Crystal & Space group & Theory & Remark & Result \\
\hline
I4/mcm KInTe2(100) on Pmc21 AlInN2(010) [wurtzite (10-10)] & - & ML-r2SCAN+rVV10 with HSE06 band edges & - & valence band offset E_v(KInTe2) − E_v(AlInN2) 0.42 eV \\
Ge2 Ir1 Rh1 & Pmn21 & ML-r2SCAN & - & shear modulus 72 GPa \\
Cu3SnSe3Te & Cm & ML-r2SCAN & - & bulk modulus B 63 GPa \\
scandium digermanide (021) on a copper gallium sulfide (101) substrate & - & ML-r2SCAN+rVV10 & this method failed a lab check & ideal work of separation (W_sep) 1.11 J m-2 \\